- intermetallic CsLi₂Bi in P6₃/mmc, no. 194: ML-r2SCAN+rVV10 effective mass of a hole (m*_h) 0.71 m₀
- cesium silver thallium chloride Cs₂AgTlCl₆ in I4/mmm, no. 139: ML-r2SCAN+rVV10 effective mass of a hole (m*_h) 0.53 m₀
- V₄Ni₄SnPbO₁₆ in P1, no. 1: ML-r2SCAN+U effective mass of a hole (m*_h) 15.1 m₀
- cesium iron sulfide Cs₂FeS₂ in Ibam, no. 72: ML-r2SCAN+rVV10 effective mass of a hole (m*_h) 12.7 m₀
- H₃₀C₃₆IBr₃Cl₂O₄ in P1̄, no. 2: ML-r2SCAN+rVV10 effective mass of a hole (m*_h) 10.6 m₀
- calcium zinc tungsten oxide CaZn₂WO₆ in R3, no. 146: ML-DFT-r2SCAN effective mass of a hole (m*_h) 3.3 m₀
- calcium hafnium nitride Ca₄HfN₄ in P1̄, no. 2: ML-HSE06 with spin-orbit coupling where it matters, averaged at 300 K, over all directions average hole effective mass (HSE06) 2.58 m₀
- magnesium zinc oxide Mg₂ZnO₃ in Cmcm, no. 63: ML-r2SCAN, averaged at 300 K, over all directions average hole effective mass 1.63 m₀
- lanthanum iron oxide La₂₅FeO₃₉ in R3, no. 146: ML-r2SCAN+U effective mass of a hole (m*_h) 13.4 m₀
- Ba2CoNpO6 in P21/c: ML-r2SCAN+U effective mass of a hole (m*_h) 4.6 m₀
- yttrium indium sulfide Y₃InS₆ in Cmc2₁, no. 36: ML-r2SCAN+rVV10 effective mass of a hole (m*_h) 1.02 m₀
- C₁₇H₁₈N₂OMo in P3m1, no. 156: ML-r2SCAN+rVV10 effective mass of a hole (m*_h) 12.8 m₀
- Ca₆Sb₂AsP in P2₁/c, no. 14: ML-r2SCAN+rVV10 effective mass of a hole (m*_h) 1.10 m₀
- potassium rubidium barium iodide K₃Rb₂Ba₅I₁₅ in P4̄m2, no. 115: ML-r2SCAN+rVV10 effective mass of a hole (m*_h) 3.3 m₀
- calcium actinium vanadium oxide Ca₂AcVO₆ in Pc, no. 7: ML-DFT-r2SCAN effective mass of a hole (m*_h) 5.3 m₀
- AlHF₂ in Im3̄m, no. 229: ML-DFT-r2SCAN effective mass of a hole (m*_h) 1.66 m₀